Estimates from a network trained on simulations for possibly hypothetical materials.

Task: estimate the ML-DFT-r2SCAN result for the (11-22) surface of Pt3Ag2P (space group P312).
Answer: work function 4.93 eV